| Formula | Symmetry | Method | Result |
|---|---|---|---|
| AsTeO4Br | P-1, No. 2 | ML-r2SCANh | high-frequency dielectric constant ε_∞ 3.83 |
| BaGa2Te2Se2 | P1 | ML-r²SCAN | electronic contribution to the dielectric constant from r2SCAN 6.54 |
| Mg4Zn4CdHgSe8S2 | P21/c, No. 14 | ML-HSE | high-frequency dielectric constant ε_∞ 5.33 |
| CdV3O8 | C2/c, No. 15 | ML-HSE | high-frequency dielectric constant ε_∞ 4.27 |
| aluminate sodalite Sr4Al6WO16 | I-43m, No. 217 | ML-r²SCAN | electronic contribution to the dielectric constant from r2SCAN 2.63 |
| FrZnF3 | Pm-3m | ML-r2SCAN and HSE06 | high-frequency dielectric constant ε_∞ 2.61 |
| FrNa2AsS4 | I-42m | ML-r²SCAN | electronic contribution to the dielectric constant from r2SCAN 3.68 |
| FrK8Zn2Sb2H7 | P21/m, No. 11 | ML-r²SCAN | electronic contribution to the dielectric constant from r2SCAN 4.04 |
| Li3YCl6 | C2/m, No. 12 | ML-r²SCAN | electronic contribution to the dielectric constant from r2SCAN 2.83 |
| Cs7GeAs7S15 | P1, No. 1 | ML-r²SCAN | electronic contribution to the dielectric constant from r2SCAN 4.21 |
| Ac2AgAlS5 | Cmc21, No. 36 | ML-HSE | high-frequency dielectric constant ε_∞ 5.95 |
| Pr4Si2O7Se3 | I41/amd, No. 141 | ML-HSE | high-frequency dielectric constant ε_∞ 5.05 |
| Li7TlAg32F40 | P4, No. 75 | ML-HSE | high-frequency dielectric constant ε_∞ 3.62 |
| NaLiCr2O4 | Pnma | ML-r²SCAN | electronic contribution to the dielectric constant from r2SCAN 4.41 |
| ScTa3O9 | C2/c, No. 15 | ML-HSE | high-frequency dielectric constant ε_∞ 3.21 |
| Y2WO6 | P321, No. 150 | ML-r²SCAN | high-frequency dielectric constant ε_∞ 4.32 |
| AlSnF7 | Imma, No. 74 | ML-r2SCAN0 | high-frequency dielectric constant ε_∞ 1.89 |
| ZnAsO2I | P21/m, No. 11 | ML-r²SCAN | electronic contribution to the dielectric constant from r2SCAN 4.77 |
| Y3GaO6 | P-1, No. 2 | ML-HSE06, on the structure from r2SCAN | high-frequency dielectric constant (HSE06) 3.54 |
| SrWO4 | I41/a | ML-r²SCAN | high-frequency dielectric constant ε_∞ 3.34 |
| AlBO3 | P6322 | ML-r²SCAN | electronic contribution to the dielectric constant from r2SCAN 3.08 |
| Ba3SrCa4Sn4 | Pnma, No. 62 | ML-r²SCAN | high-frequency dielectric constant ε_∞ 14.0 |
| LiSmP4O12 | C2/c, No. 15 | ML-HSE | high-frequency dielectric constant ε_∞ 2.55 |
| LuMnTiO5 | P-1, No. 2 | ML-HSE | high-frequency dielectric constant ε_∞ 4.70 |